Estimated by a model fitted to DFT

crystal & space group & case & theory & remark & result \\
\hline
monoclinic HfO2 & - & complex of substitutional Ta on the Hf sublattice and a Cu_i interstitial & surrogate HSE06 & shallow levels aren't counted & transition level above valence band (+3/+2) 2.09 eV \\
α-Al2O3 & R-3c & C atom at an interstitial site beside substitutional Hf on the Al sublattice & surrogate HSE06 & shallow levels aren't counted & 0/-1 level, VBM-referenced 4.83 eV \\
wurtzite AlN & - & 1NN complex of Sn substituting for Al with a single Ga atom replacing N & surrogate HSE06 & shallow levels aren't counted & thermodynamic charge transition level (+3/+2) from the valence band 0.97 eV \\
wurtzite GaN & - & Ga interstitial in the first coordination shell of the Hf-on-Ga substitution & estimated HSE06 & shallow levels aren't counted & +4/+2 charge-state transition energy above the VBM 1.52 eV \\